compound & symmetry & system & functional & remark & result \\
\hline
Mn19Ge12 & #5 & - & ML-r²SCAN, quasi-harmonic to first order & - & mean linear thermal expansion at 300 K by r2SCAN 17 10⁻⁶/K \\
amorphous GeAsSbTeSe (atomic ratio Ge:As:Sb:Te:Se = 10:12:13:8:57) & - & - & an ML model of a learned potential & - & density 4.6 g/cm³ \\
In3PO4 & #173 & substitutional Zr on the In site & ML-HSE & further charges may be stable & transition level above valence band (+1/0) 0.9 eV \\
BiCuPtSe3 & P212121 & (001) surface & ML-r²SCAN+rVV10 & - & surface energy 0.5 J/m² \\
amorphous Al–La–Ge–O (27.3 at.% Al, 6.6 at.% La, 5.1 at.% Ge and 61 at.% O) & - & - & ML-r²SCAN & a learned potential made the glass & static dielectric constant 11 \\
amorphous Te69C24P7 oxide & - & - & ML-r²SCAN & a learned potential made the glass & static dielectric constant 19 \\
MoNiAs & #189 & (10-10) slab & ML-r²SCAN & - & surface energy 1.6 J/m² \\
MgInYSe4 & I-4 & neutral In vacancy, In-rich & ML-r²SCAN+rVV10 & - & defect formation energy 4.1 eV \\
BaMnIn4O8 & #160 & - & ML-r²SCAN+U & - & shear modulus 44 GPa \\
amorphous Si–Al–Y–O–N (25.2 at.% Si, 7 at.% Al, 6.6 at.% Y, 42.3 at.% O and 19 at.% N) & - & - & ML-r²SCAN with HSE06's shift & a learned potential made the glass; this method failed a lab check & predicted Tauc gap 5.1 eV \\
La2CuZnAs2O2 & #115 & - & ML-r²SCAN & without LO-TO splitting & top optical phonon 435 cm⁻¹ \\
SrZn2Hg2 & #139 & - & ML-r²SCAN & without LO-TO splitting & top optical phonon 151 cm⁻¹ \\